Surrogate-model predictions for materials that may not exist

We ran ML-r²SCAN on Sr2WN4 (Fddd) and found that its bulk modulus is 82 GPa. When a Pt3Tc gate electrode on a-HfO2 is calculated with ML-r²SCAN (remark: a learned potential made the glass; this method failed a lab check), the gate electrode EWF is 4.83 eV. We ran ML-r2SCAN+rVV10 on Cd2PI (Pna21) and found that its effective mass of electrons is 0.172 m_0. When F-43m CdSe(110) on P-3m1 PtS2(0001) is calculated with ML-r2SCAN+rVV10 with HSE06 band edges, the hole barrier from CdSe into PtS2 is -0.20 eV.